Estimated by a model fitted to DFT

| Formula | Theory | Remark | Work of separation [J/m²] |
|---|---|---|---|
| Fd-3m Y2Ti2O7(100) on Fm-3m SrO(100) | ML-predicted r2SCAN+rVV10 | - | 1.27 |
| rhombohedral Bi(01-12)/orthorhombic SrH2(100) junction | ML-predicted r2SCAN+rVV10 | this method failed a lab check: work of separation | 0.6 |
| fcc Ni(111)/α-AlAsO4(0001) junction | ML-predicted r2SCAN+rVV10 | this method failed a lab check: work of separation | 1.4 |
| tetragonal Ca2ZnN2(001)/tetragonal ZrO2(100) junction | ML-predicted r2SCAN+rVV10 | - | 2.06 |
| Pnma YCuS2(100) on Pnnm RuSb2(010) | ML-predicted r2SCAN+rVV10 | - | 0.54 |
| tetragonal TiAl3(001)/tetragonal MgAs4(100) junction | ML-predicted r2SCAN+rVV10 | this method failed a lab check: work of separation | 2.23 |
| I-42d CuAlTe2(103) on P-3m1 CaMg2N2(0001) | ML-predicted r2SCAN+rVV10 | - | 0.62 |
| Fm-3m Cu(100) on R-3 ZnGeO3(0001) | ML-predicted r2SCAN+rVV10 | this method failed a lab check: work of separation | 1.25 |
| orthorhombic FeAl3Si2(001)/hexagonal Tm(0001) junction | ML-predicted r2SCAN+rVV10 | - | 3.28 |
| post-perovskite CaPtO3(001)/cubic BeS(100) junction | ML-predicted r2SCAN+rVV10 | - | 1.81 |
| Fd-3m YPt2(100) on Fm-3m Co2MnSi(110) | ML-predicted r2SCAN+rVV10 | - | 3.25 |
| P4/nmm AgLaOS(001) on P4/nmm PrOI(001) | ML-predicted r2SCAN+rVV10 | - | 0.51 |
| pyrite CoS2(100)/tetragonal ZnSnP2(100) junction | ML-predicted r2SCAN+rVV10 | this method failed a lab check: work of separation | 0.96 |
| monoclinic Y2Si2O7(110)/rhombohedral Al6Ge5(11-20) junction | ML-predicted r2SCAN+rVV10 | - | 1.32 |
| tetragonal WSi2(101)/orthorhombic YGe3(021) junction | ML-predicted r2SCAN+rVV10 | - | 2.2 |
| cubic CoAl(110)/pyrite-type RuTe2(110) junction | ML-predicted r2SCAN+rVV10 | this method failed a lab check: work of separation | 1.85 |
| Fm-3m Rh(100) on P63/mmc Nb4AlC3(0001) | ML-predicted r2SCAN+rVV10 | - | 6.15 |
| TiSi2(010) (Fddd)/fcc Al(111) junction | ML-predicted r2SCAN+rVV10 | - | 2.55 |
| fcc Cu(110)/monoclinic As2Te3(001) junction | ML-predicted r2SCAN+rVV10 | this method failed a lab check: work of separation | 1.64 |
| orthorhombic Zn2SnO4(100) [spinel (110)]/cubic MgRh2O4(110) junction | ML-predicted r2SCAN+rVV10 | - | 3.79 |
| trigonal Ag2F(01-11)/fcc Al(100) junction | ML-predicted r2SCAN+rVV10 | - | 2.15 |
| orthorhombic Ag3Sn(001)/hexagonal AlN(10-10) junction | ML-predicted r2SCAN+rVV10 | this method failed a lab check: work of separation | 1.7 |
| MoSi2-type TaNi2(001)/SiC(100) (F-43m) junction | ML-predicted r2SCAN+rVV10 | this method failed a lab check: work of separation | 6.72 |
| tetragonal HfO2(101)/rhombohedral GeSb2Te4(0001) junction | ML-predicted r2SCAN+rVV10 | - | 0.38 |